Surrogate-model predictions

Task: estimate the surrogate HSE06 hybrid DFT result for interstitial F next to interstitial Li in wurtzite GaN (space group P63mc).
Answer: binding energy of the complex for (F_i–Li_i)⁰ from F_i¹⁻ + Li_i¹⁺ (energy cost of separating the pair) 0.91 eV

Q: What does surrogate HSE06 hybrid DFT give for the Li_Hf-Ta_Hf associate in ordered Hf0.5Zr0.5O2 (space group #7) (chemically ordered alloy)?
A: The binding energy of the complex for neutral defects (energy cost of separating the pair) is 3.88 eV.

Q: What does estimated HSE06 hybrid DFT give for the As_C-I_C associate in C (space group #227)?
A: The binding energy of the complex for (As_C–I_C)²⁺ from As_C¹⁺ + I_C¹⁺ (energy cost of separating the pair) is -1.55 eV.

Task: estimate the estimated HSE06 hybrid DFT result for the N_O-Mn_i associate in alpha-Al2O3 (space group #167).
Answer: binding energy of the complex for (N_O–Mn_i)²⁺ from N_O⁰ + Mn_i²⁺ (energy cost of separating the pair) 1.81 eV